ML estimates for materials that may not exist (not first-principles results):

Task: estimate the ML-r²SCAN+U result for orthorhombic GeAlF₄ [Pmn2₁].
Answer: m*h,∥c 2.36 m₀

Task: estimate the ML-r²SCAN result for trigonal TiGaIO₆ [P-31c].
Answer: m*h,∥c 1.02 m₀

Task: estimate the ML-r²SCAN+U result for monoclinic Mn₂Fe₇OF₂₁ [P2₁].
Answer: m*h,∥c 21.8 m₀

Q: What does ML-r²SCAN give for orthorhombic magnesium selenate [Pnma]?
A: The m*h,∥c is 6.3 m₀.